Values estimated by a neural network for materials that may not exist (not first-principles results).

an ML model of the study of a defect (r2SCAN, against HSE06's band edges) predicts that a Co interstitial defect (Co_i) in rhombohedral ordered In1.5Ga0.5O3 (R-3, #148) (remark: further charges may be stable) has a defect's formation energy in mid-gap, under the growth that favours it of -0.1 eV. ML-r2SCAN with HSE06 band edges gives a W interstitial (W_i) in orthorhombic tungsten trioxide (Pna21, #33) (in the growth environment that most promotes this defect) (remark: further charges may be stable) a formation energy with Fermi level in mid gap of -2.7 eV. an ML model of the study of a defect (r2SCAN, against HSE06's band edges, with one trapped carrier's self-interaction removed) gives Mg at the Hg position (Mg_Hg) in monoclinic ordered HgW0.5Mo0.5O4 (Pc, #7) (remark: further charges may be stable) a defect's formation energy in mid-gap, under the growth that favours it of 0.5 eV. ML-r2SCAN with HSE06 band edges gives As at the P position (As_P) in triclinic BaSn7P10 (P1, #1) (in the growth environment that most promotes this defect) (remark: further charges may be stable) a formation energy with Fermi level in mid gap of 0.0 eV. ML-r2SCAN with HSE06 band edges predicts that Pr on Sb's site in CuPtSbS3 (P212121) (in the growth that favours it most) (remark: further charges may be stable) has a formation energy with Fermi level in mid gap of 1.1 eV. ML-r2SCAN+rVV10 with HSE06 band edges predicts that a Se monovacancy (V_Se) in monoclinic SrAuGaSe3 (C2/m, #12) (in the growth environment that most promotes this defect) (remark: further charges may be stable) has a formation energy with Fermi level in mid gap of 1.6 eV. ML-r2SCAN+rVV10 with HSE06 band edges gives a H interstitial defect (H_i) in monoclinic Ag2CdSiTe2Se2 (C2, #5) (in the growth environment that most promotes this defect) (remark: further charges may be stable) a formation energy with Fermi level in mid gap of 1.5 eV. ML-r2SCAN with HSE06 band edges predicts that Si at the B position (Si_B) in triclinic TlGa2BiB4O12 (P1, #1) (in the growth environment that most promotes this defect) (remark: further charges may be stable) has a formation energy with Fermi level in mid gap of 1.3 eV.